Machine-learning estimates, not calculations

With ML-estimated HSE06, we obtain for La on Zr's site next to Ti on Zr's site in HfZrO4 (Pc) (an ordered alloy) a fixed-charge binding energy for La_Zr(+1) + Ti_Zr(+1) → La_Zr–Ti_Zr(+2) of 0.33 eV.

Calculations on arsenic at an oxygen site beside aluminum in place of one gallium atom in β-Ga2O3 with ML-predicted HSE06 yield a defect-pair binding energy for Al_Ga(0) + As_O(-1) → Al_Ga–As_O(-1) of -0.18 eV.